Surrogate-model predictions

bixbyite indium sesquioxide in Ia-3, no. 206, yttrium–fluorine complex (Y_In–F_i) / ML-predicted HSE06 hybrid DFT (remark: shallow levels aren't counted) / trap level Et − Ev (0/-): 0.98 eV
HfZrO4 in Pc, C on Hf's site next to Fe on Zr's site, an ordered alloy / ML-HSE06 hybrid DFT (remark: shallow levels aren't counted) / trap level Et − Ev (3+/2+): 0.54 eV
β-gallia in C2/m, no. 12, germanium–zinc complex (Ge_Ga–Zn_Ga) / ML-predicted HSE06 hybrid DFT (remark: shallow levels aren't counted) / trap level Et − Ev (+/0): 0.61 eV
MgO in Fm-3m, Ga on Mg's site next to Hf on Mg's site / ML-estimated HSE06 hybrid DFT (remark: shallow levels aren't counted) / trap level Et − Ev (3+/+): 4.64 eV
α-quartz silicon dioxide in P3221, no. 154, copper–copper complex (Cu_i–Cu_i) / estimated HSE06 hybrid DFT (remark: shallow levels aren't counted) / trap level Et − Ev (2+/0): 4.11 eV
wurtzite gallium(III) nitride, zirconium–cobalt complex (Zr_Ga–Co_i) / ML-predicted HSE06 hybrid DFT (remark: shallow levels aren't counted) / trap level Et − Ev (3+/2+): 0.79 eV
α-aluminium oxide in R-3c, no. 167, iron–titanium complex (Fe_Al–Ti_Al) / ML-HSE06 hybrid DFT (remark: shallow levels aren't counted) / trap level Et − Ev (-/2-): 6.75 eV
wurtzite AlN in P63mc, Br on N's site next to W on Al's site / estimated HSE06 hybrid DFT (remark: shallow levels aren't counted) / trap level Et − Ev (-/2-): 5.49 eV
CuAu-type In0.5Ga0.5As, iron–lithium complex (Fe_Ga–Li_In), an ordered alloy / ML-estimated HSE06 hybrid DFT (remark: shallow levels aren't counted) / trap level Et − Ev (0/-): 0.09 eV
diamond cubic silicon, carbon–sodium complex (C_i–Na_i) / surrogate HSE06 hybrid DFT (remark: shallow levels aren't counted) / trap level Et − Ev (+/0): 0.59 eV
h-boron nitride, fluorine–magnesium complex (F_N–Mg_B) / estimated HSE06 hybrid DFT (remark: shallow levels aren't counted) / trap level Et − Ev (0/-): 4.18 eV
m-zirconium oxide, germanium–carbon complex (Ge_Zr–C_i) / ML-estimated HSE06 hybrid DFT (remark: shallow levels aren't counted) / trap level Et − Ev (2-/4-): 4.48 eV
IGZO (InGaZnO4) in P2/m, no. 10, boron–tungsten complex (B_Ga–W_Zn), an ordered alloy / estimated HSE06 hybrid DFT (remark: shallow levels aren't counted) / trap level Et − Ev (4+/3+): 1.62 eV
4H-SiC in P63mc, Be on Si's site next to Te on C's site / ML-HSE06 hybrid DFT (remark: shallow levels aren't counted) / trap level Et − Ev (+/0): 0.23 eV
zinc-blende gallium antimonide in F-43m, no. 216, beryllium–calcium complex (Be_Ga–Ca_Ga) / estimated HSE06 hybrid DFT (remark: shallow levels aren't counted) / trap level Et − Ev (-/2-): 0.18 eV
zircon (ZrSiO4), iron–sodium complex (Fe_Si–Na_Zr) / estimated HSE06 hybrid DFT (remark: shallow levels aren't counted) / trap level Et − Ev (4-/5-): 6.08 eV
hexagonal lanthanum(III) oxide, hydrogen–potassium complex (H_i–K_i) / estimated HSE06 hybrid DFT (remark: shallow levels aren't counted) / trap level Et − Ev (2+/0): 3.21 eV
HfO2 in Pca21, W on Hf's site next to interstitial Cu / surrogate HSE06 hybrid DFT (remark: shallow levels aren't counted) / trap level Et − Ev (5-/7-): 6.06 eV
zinc-blende GaP in F-43m, Be on Ga's site next to W on Ga's site / surrogate HSE06 hybrid DFT (remark: shallow levels aren't counted) / trap level Et − Ev (+/0): 0.87 eV
zinc-blende ZnSe in F-43m, Cu on Zn's site next to Re on Zn's site / ML-predicted HSE06 hybrid DFT (remark: shallow levels aren't counted) / trap level Et − Ev (+/0): 0.65 eV
rutile stannic oxide in P42/mnm, no. 136, gallium–antimony complex (Ga_O–Sb_Sn) / ML-HSE06 hybrid DFT (remark: shallow levels aren't counted) / trap level Et − Ev (4+/2+): 1.44 eV
zinc-blende SiGe in F-43m, Se on Si's site next to Sn on Ge's site, an ordered alloy / ML-HSE06 hybrid DFT (remark: shallow levels aren't counted) / trap level Et − Ev (2+/+): 0.47 eV
rhombohedral LaAlO3 in R-3c, B on La's site next to W on Al's site / surrogate HSE06 hybrid DFT (remark: shallow levels aren't counted) / trap level Et − Ev (2-/3-): 4.89 eV
wurtzite BeO in P63mc, Ga on Be's site next to Ti on Be's site / ML-predicted HSE06 hybrid DFT (remark: shallow levels aren't counted) / trap level Et − Ev (3+/2+): 3.19 eV
C in Fd-3m, B on C's site next to Si on C's site / estimated HSE06 hybrid DFT (remark: shallow levels aren't counted) / trap level Et − Ev (0/-): 1.66 eV
B4 zinc(II) oxide, fluorine–nitrogen complex (F_i–N_i) / estimated HSE06 hybrid DFT (remark: shallow levels aren't counted) / trap level Et − Ev (0/-): 1.98 eV
α-quartz germanium oxide in P3121, no. 152, zirconium–chromium complex (Zr_Ge–Cr_i) / ML-estimated HSE06 hybrid DFT (remark: shallow levels aren't counted) / trap level Et − Ev (2+/+): 3.03 eV
hafnium orthosilicate (HfSiO4) in I41/amd, no. 141, nickel–tungsten complex (Ni_Hf–W_Hf) / ML-predicted HSE06 hybrid DFT (remark: shallow levels aren't counted) / trap level Et − Ev (5-/6-): 7 eV
diamond-cubic germanium, indium–beryllium complex (In_Ge–Be_i) / ML-estimated HSE06 hybrid DFT (remark: shallow levels aren't counted) / trap level Et − Ev (+/-): 0.69 eV
zinc-blende GaAs in F-43m, Ti on Ga's site next to interstitial Mn / ML-predicted HSE06 hybrid DFT (remark: shallow levels aren't counted) / trap level Et − Ev (2+/+): 0.37 eV
zinc-blende InP in F-43m, Ge on In's site next to N on P's site / ML-estimated HSE06 hybrid DFT (remark: shallow levels aren't counted) / trap level Et − Ev (0/-): 1.35 eV
cubic scandium(III) oxide in Ia-3, no. 206, chlorine–nickel complex (Cl_i–Ni_i) / estimated HSE06 hybrid DFT (remark: shallow levels aren't counted) / trap level Et − Ev (+/0): 3.5 eV